Machine-learning estimates, not calculations

crystal; theory; separation work [J m-2]
YH2(110) on HfMo2(110); ML-r²SCAN+rVV10; 2.86